Q: What does ML-r2SCAN+rVV10 give for SrZnGa8Se3 (space group P4/mmm)?
A: The formation energy with spin-orbit coupling is -0.41 eV/atom.